Estimates, from a fitted model

Q: What is the ML-estimated elastic constant C12 of GeN?
A: 80 GPa.

Recall that the ML-estimated Debye temperature of YAu4P12 (space group Im-3) is 299 K.